{"formula": "tetragonal TiAlBi2", "sg": "No. 99", "xc": "ML-DFT (r2SCAN)", "ρ(300 K) [μΩ cm]": 25.0}
{"formula": "a-S-Ga-Sb-Si (19 at.% Ga, 9 at.% Sb and 4 at.% Si, balance S)", "xc": "ML-r²SCAN+D3", "remark": "a learned potential made the glass", "form. energy [eV atom⁻¹]": -0.41}
{"formula": "cubic ReIn(310) slab", "sg": "No. 221", "xc": "ML-r²SCAN+rVV10", "γ_surf [J m⁻²]": 1.07}
{"formula": "Cu3Au(111) on AlN(11−20) (wurtzite structure)", "xc": "ML-r²SCAN+rVV10 with HSE06 band edges", "Schottky barrier height for electrons [eV]": 3.10}
{"formula": "Al0.6875In0.3125As/Ga0.6875In0.3125Sb heterostructure (substrate: In0.625Al0.375P(001))", "xc": "ML-HSE06 + spin-orbit coupling", "remark": "this method failed a lab check", "conduction band offset of In0.3125Ga0.6875Sb with respect to In0.3125Al0.6875As [eV]": -0.27}
{"formula": "RbTlNd4Nb2Se4O24", "sg": "P2", "xc": "ML-PBE0", "static k value": 12.7}
{"formula": "CoAl(110) on V-ended SrVO3(001) (cubic perovskite structure)", "xc": "ML-r²SCAN+rVV10", "remark": "this method failed a lab check", "work of separation [J m⁻²]": 1.89}
{"formula": "monoclinic Ba2GeTe2Se2", "sg": "No. 11", "case": "Br_Te", "xc": "ML-r²SCAN+rVV10 with HSE06 band edges", "remark": "further charges may be stable", "ε(−1/0) − E_v [eV]": 0.87}
{"formula": "orthorhombic La2Pd2In(011) slab", "sg": "No. 71", "xc": "ML-DFT (r2SCAN)", "electron work function [eV]": 2.88}
{"formula": "Ga0.9375Al0.0625As/Ga0.5625In0.4375P heterostructure (substrate: GaAs(001))", "xc": "ML-HSE06 + spin-orbit coupling", "remark": "this method failed a lab check", "valence band offset of Al0.0625Ga0.9375As with respect to In0.4375Ga0.5625P [eV]": 0.43}
{"formula": "monoclinic ZnCd4S5", "sg": "No. 4", "xc": "ML-DFT (r2SCAN)", "predicted band-gap energy [eV]": 1.76}
{"formula": "tetragonal Mn7FeCo6Ge2", "sg": "No. 139", "xc": "ML-r²SCAN, quasi-harmonic to first order", "direction-averaged linear expansion coefficient α_L(300 K) computed with the r2SCAN functional [×10⁻⁶ K⁻¹]": 11.3}
{"formula": "tetragonal Co2Al", "sg": "No. 139", "xc": "ML-DFT (r2SCAN)", "predicted band-gap energy [eV]": 0.00}
{"formula": "tetragonal Sc2HfCo3", "sg": "No. 123", "xc": "ML-DFT (r2SCAN)", "bulk modulus [GPa]": 117}
{"formula": "NaNb2O4", "sg": "P212121", "case": "neutral O vacancy, O-rich", "xc": "ML-DFT (PBEsol)", "formation enthalpy [eV]": 5.43}
{"formula": "monoclinic Sr5LuZn2Sn10", "sg": "No. 5", "xc": "ML-DFT (r2SCAN)", "plasma frequency [eV]": 2.46}
{"formula": "amorphous Al61Si17Zr14Hf8 oxynitride with 35% N", "xc": "ML-r²SCAN+rVV10", "remark": "a learned potential made the glass", "density [g/cm3]": 4.15}
{"formula": "triclinic Mn2TaSe4", "sg": "No. 2", "xc": "ML-rev-vdW-DF2", "predicted band-gap energy [eV]": 0.00}
{"formula": "β-Ga1.25Al0.75O3/β-AlGaO3 heterostructure (substrate: β-Al0.25Ga1.75O3(001))", "xc": "an ML model of a dielectric-dependent hybrid + spin-orbit coupling", "remark": "this method failed a lab check", "conduction band offset of β-AlGaO3 with respect to β-Al0.75Ga1.25O3 [eV]": 0.28}
{"formula": "Ir(111)/single-layer h-BN contact", "xc": "ML-r²SCAN+rVV10 with HSE06 band edges", "remark": "this method failed a lab check", "Schottky barrier height for electrons [eV]": 3.76}
{"formula": "amorphous Sn55Al32Ga13 oxide", "xc": "ML-DFT (r2SCAN)", "remark": "a learned potential made the glass", "low-frequency dielectric constant": 12.6}
{"formula": "hexagonal ZrAuGe", "sg": "No. 194", "xc": "ML-DFT (r2SCAN)", "plasma frequency [eV]": 2.49}
{"formula": "tetragonal Ga4As3P", "sg": "No. 115", "case": "temperature: 300", "xc": "ML-DFT (r2SCAN)", "isotope-pure κ_ph at T = 300 K, averaged over directions (BTE, r2SCAN) [W m⁻¹ K⁻¹]": 38}
{"formula": "a-Sb-Ge-S (24 at.% Ge and 20 at.% S, balance Sb)", "xc": "ML-r²SCAN+rVV10", "remark": "a learned potential made the glass", "density [g/cm3]": 5.31}